Values estimated by a neural network

crystal, space group, theory, result
Na2Tl2CdPtF14, P-1, ML-r²SCAN shifted to the HSE06 gap, direct absorption onset at α = 10 μm⁻¹ 5.08 eV
BeN2I2, C2/m, ML-r²SCAN shifted to the HSE06 gap+SOC, predicted absorption edge offset above E_g 0.435 eV
triclinic AsBi₇Ca₆SbSr₇, P1̄, ML-r2SCAN, 12 component of the elastic stiffness tensor in Voigt notation 18 GPa
tetragonal AgCoNY₂, P4/mmm, ML-r2SCAN, interband contribution to ε_2 at 2 eV 13.1
cubic Al₂GaO₁₈Y₉, Ia3̄, ML-r2SCAN, birefringence Δn 0.000
tetragonal As₃FeIr₃Mo₅Zr₃, I4̄m2, ML-r2SCAN, predicted E_g^SOC 0.00 eV
monoclinic C₆H₁₀N₈O₁₂Sr, C2/c, ML-r²SCAN+rVV10 shifted to the HSE06 gap, ideal solar cell efficiency for a 0.5 μm thick absorber with direct absorption only 4.4 %
monoclinic Bi₃Co₂Te, C2/m, ML-r2SCAN, interband contribution to ε_2 at 1.5 eV 26.6